Surrogate-model predictions

[ML-estimated r2SCAN+rVV10] P63/m Nb3S4(10-10)/Pm-3m ScAl3(110) junction: work of separation = 1.62 J m⁻²
[ML-estimated r2SCAN+rVV10] Im-3m Ta(100)/Pm-3m FeRh(110) junction: work of separation = 4 J m⁻²
[ML-estimated r2SCAN+rVV10] NbC(001) (rock salt structure) with a Ca(111) overlayer (remark: this method has passed no lab check, and failed one on pairs that react): work of separation = 1.88 J m⁻²
[ML-estimated r2SCAN+rVV10] I4/mmm OsAl2(110)/R-3m RbHoSe2(10-14) junction: work of separation = 1.09 J m⁻²
[ML-estimated r2SCAN+rVV10] I41/amd Mo2N(101)/Pm-3m RbCaF3(110) junction (remark: this method failed a lab check: work of separation): work of separation = 1.02 J m⁻²
[ML-estimated r2SCAN+rVV10] P63/mmc Ti2GaC(0001)/Fd-3m Ge(110) junction (remark: this method failed a lab check: work of separation): work of separation = 3.65 J m⁻²
[ML-estimated r2SCAN+rVV10] Im-3m W(111) on Fm-3m CdF2(111) (remark: this method failed a lab check: work of separation): work of separation = 1.61 J m⁻²
[ML-estimated r2SCAN+rVV10] Pm-3m RuAl(110)/Pnnm FeSe2(010) junction (remark: this method failed a lab check: work of separation): work of separation = 2.06 J m⁻²
[ML-estimated r2SCAN+rVV10] Fm-3m Rh(100)/I4/mmm K2MgH4(001) junction (remark: this method failed a lab check: work of separation): work of separation = 1.24 J m⁻²
[ML-estimated r2SCAN+rVV10] Fm-3m Pt(100)/I4/mmm In(001) junction: work of separation = 3.78 J m⁻²
[ML-estimated r2SCAN+rVV10] P42/mnm IrO2(101)/Pnma SrNbO3(010) junction: work of separation = 3.13 J m⁻²
[ML-estimated r2SCAN+rVV10] C2/m Pt3Si(10-1)/P-4m2 CdZnTe2(100) [zincblende (110)] junction (remark: this method failed a lab check: work of separation): work of separation = 1.26 J m⁻²